Calculated results with some random noise added

monoclinic ZrO2, nearest-neighbour configuration of the La-on-Zr substitution and substitutional Ta on the Zr site by approximate HSE06 => binding energy (positive if they attract) (La_Zr(-1) + Ta_Zr(+1) → La_Zr–Ta_Zr(0)) 0.66 eV
monoclinic HfO2 (P21/c), Ca on the Hf sublattice with W substituting for Hf as its nearest neighbour by approximate HSE06 => binding energy (attraction positive) for Ca_Hf(-2) + W_Hf(+1) → Ca_Hf–W_Hf(-1) 0.4 eV